Estimates from a network trained on simulations (not simulated directly):

According to ML-r2SCAN+U, Zn<sub>4</sub>GeO<sub>5</sub> (space group Pm) has a predicted band gap of 1.51 eV. At the ML-r2SCAN+rVV10 level, double-layer InOBr (remark: this method failed a lab check) shows a work of separation of 0.214 J/m^2. At the ML-HSE06 level, La<sub>5</sub>Ir<sub>6</sub>As (space group Cmmm) shows a predicted band gap of 0.00 eV. According to an ML model of a dielectric-dependent hybrid+SOC, the SrTiO<sub>3</sub>/CaHfO<sub>3</sub> heterojunction grown on CaSnO<sub>3</sub>(001) (remark: this method failed a lab check) has a valence band offset (SrTiO<sub>3</sub> relative to CaHfO<sub>3</sub>) of 0.68 eV. At the ML-r2SCAN+rVV10 with HSE06 band edges level, monolayer BiOBr on Ti2CCl2 (remark: this method failed a lab check) shows an n-SBH of -0.09 eV. At the ML-HSE06 level, Na<sub>3</sub>AlCr<sub>2</sub>Te<sub>6</sub> (space group C2/m) shows a predicted band gap of 0.89 eV. According to ML-r²SCAN, Ca<sub>4</sub>Zn<sub>2</sub>CdFe<sub>2</sub>O<sub>9</sub> (space group R3m) (temperature: 300 K) has an isotopically pure lattice thermal conductivity of 5.7 W m⁻¹ K⁻¹. At the ML-r²SCAN level, the amorphous HfSiO<sub>4</sub>–crystalline Ta<sub>3</sub>TiN<sub>4</sub> interface (remark: a learned potential made the glass) shows an ideal work of separation with unrelaxed surfaces of 0.62 J/m^2.